Estimated by a model fitted to DFT

According to ML-estimated hybrid DFT (HSE06), a C substitutional on Hf next to vanadium in an interstitial position in monoclinic hafnium(IV) oxide (P21/c) has a pair binding energy (neutral defects, energy cost of separating the pair) of 2.69 eV.
At the ML-predicted HSE06 level, a vacancy of Ge next to interstitial K in alpha-Ge shows a stabilization energy of the pair in v_Ge(-2) + K_i(+1) → v_Ge–K_i(-1) of 1.17 eV.
According to estimated DFT-HSE06, vanadium at an interstitial site paired with a Ga vacancy in zinc-blende GaSb (F-43m, No. 216) has a binding energy (positive if they attract) (v_Ga(-2) + vanadium_i(+1) → v_Ga–vanadium_i(-1)) of 1.08 eV.
According to ML-HSE06, interstitial Ni as a nearest neighbour of a vacancy on the Si sublattice in silicon has a binding energy of the +1 complex of 1.3 eV.
According to ML-HSE06, the Bi_C-F_i complex in 3C-SiC (F-43m) has a pair binding energy at total charge +2 of 0.51 eV.
According to ML-estimated HSE06, an extra, interstitial Cr atom beside substitutional Sc on the Ga sublattice in zinc-blende GaP has a binding energy of the pair in charge state -1 of 0.3 eV.
At the ML-estimated HSE06 level, a complex of one Ni atom in an interstitial position and Mo on the La sublattice at nearest-neighbour separation in hexagonal La2O3 (P-3m1) shows an association energy for Mo_La(+1) + Ni_i(+1) → Mo_La–Ni_i(+2) of 0.54 eV.
At the ML-HSE06 level, B on the Si sublattice immediately neighbouring the Sn-on-Si substitution in hafnon, HfSiO4 shows a binding energy for all-neutral constituents of 0.32 eV.
At the surrogate HSE06 level, a nearest-neighbor pair of titanium at a gallium site and chlorine replacing an arsenic atom in ZB GaAs shows a reaction energy gain for Cl_As(0) + Ti_Ga(0) → Cl_As–Ti_Ga(0) of 0.64 eV.
At the surrogate HSE06 level, one Zr atom in place of a host Zn atom immediately neighbouring a single Sn atom replacing Zn in zincite (ZnO) shows a E_B (neutral) of 0 eV.
At the ML-HSE06 level, a C_Te substitution paired with a C_i interstitial in zinc-blende CdTe shows a binding energy for all-neutral constituents of 2.93 eV.
According to ML-estimated HSE06, Ga substituting for Mg adjacent to one Fe atom in place of a host Mg atom in MgO (Fm-3m) has a binding energy (positive if they attract) (Fe_Mg(+1) + Ga_Mg(+1) → Fe_Mg–Ga_Mg(+2)) of -0.38 eV.
At the ML-estimated HSE06 level, Be on Sn's site next to Be on Sn's site in rutile SnO2 (P42/mnm) shows a charge-neutral pair binding energy of 1.78 eV.
At the ML-predicted HSE06 level, the first-neighbour pair formed by Be substituting for In and a single N atom replacing O in InGaZnO4 (P2/m) (an ordered alloy) shows a binding energy associated with Be_In(0) + N_O(+4) → Be_In–N_O(+4) of 2.82 eV.
According to estimated HSE06, the O_N-O_N pair in wurtzite AlN (P63mc) has a stabilization energy of the pair in O_N(-1) + O_N(-1) → O_N–O_N(-2) of 0.33 eV.
At the ML-predicted HSE06 level, a nearest-neighbor pair of Si on the Zr site and Ba substituting for Zr in monoclinic ZrO2 shows a binding energy (positive if they attract) (Ba_Zr(-2) + Si_Zr(0) → Ba_Zr–Si_Zr(-2)) of 1.19 eV.
According to ML-predicted HSE06, the nearest-neighbour configuration of substitutional Mg on the Ti site and an extra Be atom between lattice sites in rutile TiO2 (P42/mnm) has a charge-neutral pair binding energy of 5.99 eV.
According to surrogate HSE06, one Li atom in an interstitial position as a nearest neighbour of Se substituting for N in beta-Si3N4 (P63/m) has a neutral complex dissociation energy of 2.46 eV.
According to ML-predicted HSE06, one Ge atom in place of a host Zn atom next to Ni at a site normally held by Zn in zinc-blende ZnS has a binding energy (positive if they attract) (Ge_Zn(+1) + Ni_Zn(0) → Ge_Zn–Ni_Zn(+1)) of 0.5 eV.
According to ML-estimated HSE06, the nearest-neighbour pair of the H_i defect and Se on the O sublattice in α-quartz SiO2 has a binding energy (positive if they attract) (Fermi level at mid-gap) of 0.43 eV.
At the ML-HSE06 level, the nearest-neighbour pair of Nb on the Ga sublattice and one I atom in place of a host O atom in β-Ga2O3 shows a pair binding energy (I_O(+1) + Nb_Ga(+1) → I_O–Nb_Ga(+2)) of -0.42 eV.
At the ML-estimated HSE06 level, a complex of a K_i interstitial and a N interstitial in alpha-Al2O3 (R-3c) shows an association energy for K_i(+1) + N_i(0) → K_i–N_i(+1) of 0.37 eV.
According to estimated HSE06, the Ga_Hf substitutional defect immediately neighbouring the Lu-on-Hf substitution in Hf0.5Zr0.5O2 in hafnia's polar orthorhombic form, with Hf and Zr in alternate (001) planes has a binding energy (attraction positive) for Ga_Hf(+1) + Lu_Hf(0) → Ga_Hf–Lu_Hf(+1) of 0.95 eV.
According to estimated HSE06, a complex of a vacant silicon site and interstitial hydrogen in orthorhombic Si2N2O has a complex binding energy, v_Si(-3) + H_i(+1) → v_Si–H_i(-2) of 4.86 eV.
At the surrogate HSE06 level, an O interstitial beside a S atom occupying an O site in bixbyite In2O3 shows a binding energy (positive if they attract) (Fermi level at the conduction band's bottom) of 0.67 eV.
According to estimated HSE06, the Ga_F-Zn_Ca complex in fluorite CaF2 has a binding energy of the pair in charge state +2 of 1.92 eV.
According to surrogate HSE06, a single Mg atom replacing Ga and the Se-on-N substitution on neighbouring sites in wurtzite GaN (P63mc) has a pair binding energy (Mg_Ga(-1) + Se_N(+1) → Mg_Ga–Se_N(0)) of 0.62 eV.
According to estimated HSE06, the Y_Cu substitutional defect paired with substitutional Y on the Cu site at nearest-neighbour distance in cuprite Cu2O has a neutral complex dissociation energy of 0.46 eV.
According to ML-estimated HSE06, a complex of a Fe atom at an interstitial site and a Fe interstitial in bulk 2H-WS2 has a stabilization energy of the pair in Fe_i(0) + Fe_i(+1) → Fe_i–Fe_i(+1) of 0.32 eV.
According to surrogate HSE06, a F atom occupying a Te site beside Cu replacing a Zn atom in zinc-blende ZnTe has a neutral complex dissociation energy of 2.19 eV.
At the estimated HSE06 level, the O_As-Se_As pair in In0.5Ga0.5As, with In and Ga in alternate (001) planes (the real alloy is mostly random) shows a binding energy (positive if they attract) (between neutral defects) of 0.03 eV.
According to ML-HSE06, substitutional Ti on the W site and substitutional Cu on the W site side by side in 2H-WSe2 has a pair binding energy (Cu_W(-1) + Ti_W(-2) → Cu_W–Ti_W(-3)) of -0.45 eV.